Surrogate-model predictions

According to ML-estimated r²SCAN+rVV10, the trigonal Ge₂Sb₂Te₅(0001)/monoclinic ScTaO₄(010) interface has an interfacial work of separation of 0.33 J/m^2.
At the ML-estimated r²SCAN+rVV10 level, the fcc Au(110)/cubic GaAs(110) interface (remark: this method failed a lab check: work of separation) shows an interfacial work of separation of 1.35 J/m^2.
At the ML-estimated r²SCAN+rVV10 level, TiAl(101) on WO3(−101) (monoclinic tungsten trioxide structure) (remark: this method failed a lab check: a work of adhesion's change between two substrates) shows an interfacial work of separation of 1.81 J/m^2.
According to ML-estimated r²SCAN+rVV10, the cubic LaMg(100)/cubic YMg(110) interface has an interfacial work of separation of 1.52 J/m^2.
According to ML-estimated r²SCAN+rVV10, the body-centered tetragonal In(001)/trigonal GeO₂(01-11) interface (remark: this method failed a lab check: work of separation) has an interfacial work of separation of 1.94 J/m^2.
According to ML-estimated r²SCAN+rVV10, the orthorhombic Ir₂Si(100)/rhombohedral LiPb(11-20) interface has an interfacial work of separation of 2.78 J/m^2.
At the ML-estimated r²SCAN+rVV10 level, the SiO₂(100) [I-42d]/C-type Lu₂O₃(110) interface shows an interfacial work of separation of 2.36 J/m^2.
According to ML-estimated r²SCAN+rVV10, the cubic CoAl(110)/hexagonal NiSb(0001) interface has an interfacial work of separation of 3.43 J/m^2.
According to ML-estimated r²SCAN+rVV10, the monoclinic Ga₄GeO₈(001)/defect chalcopyrite ZnIn₂Te₄(100) interface has an interfacial work of separation of 0.32 J/m^2.
According to ML-estimated r²SCAN+rVV10, the pyrochlore Ca₂Ta₂O₇(100)/cubic BaSe(100) interface has an interfacial work of separation of 0.68 J/m^2.
According to ML-estimated r²SCAN+rVV10, I4/m Hf5Te4(110) on Ibam V6Si5(110) has an interfacial work of separation of 1.72 J/m^2.
According to ML-estimated r²SCAN+rVV10, the cubic V₃Si(100)/TaN(10-10) [P-6m2] interface has an interfacial work of separation of 2.93 J/m^2.
At the ML-estimated r²SCAN+rVV10 level, the orthorhombic TaVO₅(100)/rhombohedral InSe(0001) interface shows an interfacial work of separation of 0.15 J/m^2.
At the ML-estimated r²SCAN+rVV10 level, the α-W(110)/rhombohedral ZnTiO₃(0001) interface (remark: this method failed a lab check: work of separation) shows an interfacial work of separation of 1.66 J/m^2.
According to ML-estimated r²SCAN+rVV10, the tetragonal Ti₅Te₄(110)/cubic SrF₂(111) interface (remark: this method failed a lab check: work of separation) has an interfacial work of separation of 0.46 J/m^2.
At the ML-estimated r²SCAN+rVV10 level, the cubic V₃Si(100)/monoclinic GdNbO₄(110) interface (remark: this method failed a lab check: work of separation) shows an interfacial work of separation of 2.08 J/m^2.